# Surrogate-model predictions for real and hypothetical materials (not simulated directly)

ML-HSE06 + spin-orbit coupling predicts that the interface of In0.25Ga0.75As0.3125Sb0.6875 with GaSb, (001) orientation, at the in-plane lattice constant of In0.875Al0.125As (remark: this method failed a lab check) has an electron barrier from the first layer into the second of 0.42 eV.

ML-r2SCAN gives a Mo3Al/HfO2 stack (remark: a learned potential made the glass) a unrelaxed work of separation of 2.34 J/m².

ML-r2SCAN gives MgRh2O4 (space group Pnma) a static dielectric constant of 18.7.

ML-r²SCAN+rVV10 with HSE06 band edges gives a RuAl(100) (Pm-3m) contact on Si(111) (Fd-3m) (remark: this method failed a lab check) an electron barrier of 0.45 eV.

ML-r2SCAN gives amorphous Mg0.7Ga0.3O1.15 (remark: a learned potential made the glass) a static dielectric constant of 10.6.

ML-r²SCAN+rVV10 gives NaScO2(0001) (R-3m)/Ca2SiO4(110) (Pnma) (remark: this method failed a lab check) a work of separation of 1.46 J/m².

ML-r2SCAN predicts that Cs8TlPb6ScO12 (space group R3) (temperature: 300) has a mean lattice thermal conductivity with one isotope of each element at 300 K by the Boltzmann equation in r2SCAN of 0.59 W/(m K).

ML-r2SCAN gives a (11-20) slab of Ta4C2PS (space group P-6m2) a work function of 3.94 eV.

ML-r2SCAN gives MnCoB3 (space group Cmcm) a bulk modulus of 246 GPa.

ML-HSE06 gives ReBi2Te2Br5Cl (space group P-1) an estimated band gap of 1.75 eV.

ML-r²SCAN+rVV10 with HSE06 band edges predicts that Fm-3m LiF(100) on Fd-3m MgAl2O4(110) has a valence offset (film less substrate) of -2.55 eV.

ML-r2SCAN predicts that the (103) surface of HfMoOs (space group Imma) has a surface energy of 2.90 J/m².

ML-r2SCAN gives Y8CAs3S3 (space group R-3m) an estimated band gap of 0.00 eV.

ML-r²SCAN with HSE06 band edges predicts that N-site O in low-pressure magnesium boron nitride (under the most favorable growth conditions for the defect) (remark: further charges may be stable) has a formation energy with Fermi level in mid gap of -0.51 eV.

ML-r²SCAN+rVV10 predicts that amorphous Li0.85In0.15 (remark: a learned potential made the glass) has a formation energy of -0.17 eV/atom.

ML-r²SCAN+rVV10 gives copper fluoroborate (space group C2/m) (remark: without LO-TO splitting) a highest zone-center phonon frequency of 1241 cm⁻¹.

ML-HSE06 gives Mg3W2O9 (space group Pnma) an electronic permittivity of 2.84.

ML-r²SCAN and r²SCAN+rVV10 gives Ga3ScSb4 (space group P-43m) an electronic permittivity of 14.2.

ML-r2SCAN predicts that CuGaTi2O6 (space group C2/m) has a shear modulus of 33.4 GPa.

ML-r²SCAN+rVV10 gives amorphous Zr0.44La0.35Ti0.13Si0.08O1.82 (remark: a learned potential made the glass) a formation energy of -3.63 eV/atom.

ML-r²SCAN with HSE06's shift predicts that amorphous Al82Zr18 oxynitride with 34% N (remark: a learned potential made the glass; this method failed a lab check) has an estimated Tauc gap of 4.07 eV.

an ML model of the study of a defect (r²SCAN, against HSE06's band edges) gives Be-site Pt in BeGa2O4 (space group Pnma) (remark: further charges may be stable) a defect's formation energy in mid-gap, under the growth that favours it of 3.02 eV.

ML-PBE0 predicts that SmAmO3 (space group Pnma) has a static dielectric constant of 24.6.

ML-r²SCAN+rVV10 predicts that LiNbO2(0001) (P63/mmc)/InF3(0001) (R-3c) (remark: this method failed a lab check) has a work of separation of 1.77 J/m².

ML-r2SCAN predicts that Y3ZnAl3Ge2 (space group Immm) has a bulk modulus of 84 GPa.

ML-r2SCAN predicts that a neutral vacancy on the Pd sublattice in NbMnPd4 (space group C2/m) (in the palladium-rich limit) has a formation energy of 1.79 eV.

ML-r²SCAN with HSE06 band edges predicts that HfGa3 on BeTe(001) (remark: this method failed a lab check) has an electron barrier of 1.68 eV.

ML-r2SCAN gives Cr3CoP4 (space group P2/m) a plasma frequency of 2.69 eV.

ML-HSE06 + spin-orbit coupling predicts that In0.8125Al0.1875P/Hg0.0625Mg0.9375S0.625Se0.375 on InP(001) (remark: this method failed a lab check) has a hole barrier from the first layer into the second of 1.23 eV.

ML-r2SCAN gives Ni6PtAu (space group R3m) a bulk modulus of 204 GPa.

ML-r2SCAN predicts that Ta3AuN (space group Cmcm) has an estimated band gap of 0.00 eV.

ML-r²SCAN+U predicts that a (001) slab of Ba3Sn2CoO9 (space group P4mm) (from the bulk band edges) has an ionization potential of 4.55 eV.